Estimated by a model fitted to DFT

hexagonal Ti(10-11) covered by orthorhombic CaTi2O4(010) was studied in surrogate r2SCAN+rVV10, where its ideal work of separation equals 4.05 J/m2.

Within surrogate r2SCAN+rVV10, L12 ThRh3(111) covered by 1T-PtTe2(0001) is found to have an ideal work of separation of 2.06 J/m2.

Within surrogate r2SCAN+rVV10, trigonal Er2O2Se(0001) covered by tetragonal TmOI(001) is found to have an ideal work of separation of 0.29 J/m2.

Within surrogate r2SCAN+rVV10, Fm-3m LaH2(111) on R-3m KYS2(0001) (remark: this method failed a lab check: work of separation) is found to have an ideal work of separation of 0.23 J/m2.

Within surrogate r2SCAN+rVV10, skutterudite IrAs3(110) covered by cubic CoAl(110) (remark: this method failed a lab check: work of separation) is found to have an ideal work of separation of 2.54 J/m2.

Within surrogate r2SCAN+rVV10, cubic LaH2(110) covered by fcc Au(100) is found to have an ideal work of separation of 1.98 J/m2.

Cmcm Zr3AlN(001) on Fd-3m YNi2(111) was studied in surrogate r2SCAN+rVV10, where its ideal work of separation equals 2.86 J/m2.

Within surrogate r2SCAN+rVV10, cubic CdTe(111)B covered by α-BaCu2S2(001) is found to have an ideal work of separation of 0.8 J/m2.

Within surrogate r2SCAN+rVV10, Pm-3n V3Sb(111) on Pm-3m Ti3AlC(111) is found to have an ideal work of separation of 4.25 J/m2.

Within surrogate r2SCAN+rVV10, P63/mcm Ta5N6(0001) on R-3m NaRhO2(0001) (remark: this method failed a lab check: work of separation) is found to have an ideal work of separation of 0.71 J/m2.

Pm-3m HoTl(111) on Pm-3m TbHg(110) was studied in surrogate r2SCAN+rVV10, where its ideal work of separation equals 2.1 J/m2.

Within surrogate r2SCAN+rVV10, hexagonal Ta2AlC(0001) covered by orthorhombic CoGe2(110) is found to have an ideal work of separation of 4.84 J/m2.